# Properties predicted by machine learning for known or invented materials

According to ML-r²SCAN+rVV10 with HSE06 band edges, Ac(100) (Fm-3m) on LaCuO2(01-12) (R-3m) (remark: this method failed a lab check) has an electron barrier height of 0.7 eV. At the ML-r²SCAN+rVV10 with HSE06 band edges level, Co2FeGa(110) (Fm-3m) on Si(100) (Fd-3m) (remark: this method failed a lab check) shows an electron barrier height of 0.6 eV. According to ML-r²SCAN+rVV10 with HSE06 band edges, C2/m TaAs2(100) on R-3c AlF3(01-12) (remark: this method failed a lab check) has an electron barrier height of 3.1 eV. According to ML-r²SCAN+rVV10 with HSE06 band edges, Pnnm NiSb2(010) on Pca21 ZrO2(210) (remark: this method failed a lab check) has an electron barrier height of 1.9 eV. According to ML-r²SCAN+rVV10 with HSE06 band edges, V3Sb(111) (Pm-3n) on ZrS3(001) (P21/m) (remark: this method failed a lab check) has an electron barrier height of 0.1 eV. According to ML-r²SCAN+rVV10 with HSE06 band edges, Cu(111) (Fm-3m) on ZrS3(001) (P21/m) (remark: this method failed a lab check) has an electron barrier height of 0.2 eV. According to ML-r²SCAN+rVV10 with HSE06 band edges, MgAg(111) (Pm-3m) on KAs(001) (P212121) (remark: this method failed a lab check) has an electron barrier height of 0.7 eV. According to ML-r²SCAN+rVV10 with HSE06 band edges, I41md NbP(001) on Aea2 Si2CN4(100) (remark: this method failed a lab check) has an electron barrier height of 3.0 eV.